Estimated by a model fitted to DFT

ML-DFT-HSE06 run on ordered Hf0.5Zr0.5O2 (space group No. 7), Cu_i-B_Hf associate, chemically ordered alloy finished: pair binding energy for B_Hf^0 + Cu_i^+2 → (B_Hf–Cu_i)^+2 (positive means attraction) = 1.66 eV
ML-DFT-HSE06 run on zinc-blende GaAs (space group F-43m), Cl on As's site next to Ta on Ga's site (remark: shallow levels aren't counted) finished: charge-state transition level (+2/+1) referenced to the VBM = 0.88 eV
estimated DFT-HSE06 run on bixbyite In2O3 (space group No. 206), Mg_In-B_In associate finished: pair binding energy for B_In^+1 + Mg_In^0 → (B_In–Mg_In)^+1 (positive means attraction) = 0.55 eV
ML-DFT-HSE06 run on wurtzite GaN (space group No. 186), O_i-Li_i associate finished: pair binding energy for Li_i^+1 + O_i^0 → (Li_i–O_i)^+1 (positive means attraction) = 0.55 eV
ML-estimated DFT-r2SCAN run on tetragonal O2Zr (space group No. 137), interstitial vanadium diffusion, q=+1 finished: migration barrier = 2.42 eV
surrogate DFT-HSE06 run on polar orthorhombic HfO2 (space group No. 29), Se_O-Mg_Hf associate (remark: shallow levels aren't counted) finished: charge-state transition level (0/−2) referenced to the VBM = 2.42 eV
estimated DFT-HSE06 run on diamond-cubic Ge, F_i-Fe_Ge associate finished: pair binding energy for n-type limit, E_F = E_c (positive means attraction) = 0.32 eV
estimated DFT-HSE06 run on cubic BAs (space group F-43m), Hf on B's site next to interstitial F (remark: shallow levels aren't counted) finished: charge-state transition level (+2/0) referenced to the VBM = 0.04 eV
estimated DFT-HSE06 run on GaInO4Zn (space group No. 10), Zn_Ga-La_Zn associate, chemically ordered alloy (remark: shallow levels aren't counted) finished: charge-state transition level (+1/0) referenced to the VBM = 0.31 eV
ML-DFT-HSE06 run on HfSiO4 (space group I41/amd), F on O's site next to Y on Hf's site finished: pair binding energy for p-type limit, E_F = E_v (positive means attraction) = 0.38 eV
estimated DFT-HSE06 run on diamond cubic Si (space group No. 227), Co_i-Bi_Si associate finished: pair binding energy for p-type limit, E_F = E_v (positive means attraction) = -0.42 eV
ML-DFT-HSE06 run on hexagonal GeO2, Sn_Ge-S_O associate finished: pair binding energy for S_O^+2 + Sn_Ge^+1 + h⁺ → (S_O–Sn_Ge)^+4 (positive means attraction) = 1.2 eV
estimated DFT-HSE06 run on β-N4Si3 (space group No. 176), interstitial La (La_i) diffusion, q=+1 finished: migration barrier = 0.36 eV
ML-DFT-HSE06 run on rhombohedral LaAlO3 (space group R-3c), N on O's site next to interstitial Li finished: pair binding energy for N_O^-1 + Li_i^+1 → (N_O–Li_i)^0 (positive means attraction) = 0.36 eV
ML-estimated DFT-HSE06 run on 2H-Se2W, Lu_W-Hf_W associate finished: pair binding energy for Hf_W^-1 + Lu_W^-1 → (Hf_W–Lu_W)^-2 (positive means attraction) = -0.04 eV
surrogate DFT-HSE06 run on zinc-blende Si0.5Ge0.5, Be_i-Ga_Ge associate, chemically ordered alloy (remark: shallow levels aren't counted) finished: charge-state transition level (+1/−1) referenced to the VBM = 0.77 eV
ML-estimated DFT-HSE06 run on alpha-Al2O3 (space group No. 167), Li_Al-K_Al associate (remark: shallow levels aren't counted) finished: charge-state transition level (+1/0) referenced to the VBM = 0.81 eV
estimated DFT-HSE06 run on zinc-blende InP, Be_i-Si_In associate (remark: shallow levels aren't counted) finished: charge-state transition level (+3/+1) referenced to the VBM = 0.81 eV
estimated DFT-HSE06 run on C (space group Fd-3m), interstitial Cl next to interstitial Li finished: pair binding energy for n-type limit, E_F = E_c (positive means attraction) = 2.2 eV
ML-DFT-r2SCAN run on zinc-blende BN (space group No. 216), interstitial Al (Al_i) diffusion, q=-1 finished: migration barrier = 2.62 eV
estimated DFT-HSE06 run on wurtzite AlN (space group No. 186), V_N-Fe_Al associate (remark: shallow levels aren't counted) finished: charge-state transition level (+1/0) referenced to the VBM = 2.17 eV
ML-predicted DFT-HSE06 run on quartz (O2Si) (space group No. 154), Cu_i-Sc_Si associate finished: pair binding energy for Sc_Si^0 + Cu_i^+1 → (Sc_Si–Cu_i)^+1 (positive means attraction) = 2.65 eV
ML-estimated DFT-HSE06 run on β-Ga2O3, Co_i-Li_Ga associate (remark: shallow levels aren't counted) finished: charge-state transition level (+1/0) referenced to the VBM = 1.21 eV
ML-DFT-HSE06 run on zinc-blende SZn (space group No. 216), Li_i-N_S associate finished: pair binding energy for n-type limit, E_F = E_c (positive means attraction) = 0.6 eV